Approximate values from a learned model for possibly hypothetical materials (not first-principles results).

According to ML-r²SCAN, a dilute Ir impurity in cubic titanium (space group Pm-3n, #223) has a solution energy E_sol (elemental solute reference) of -2.13 eV.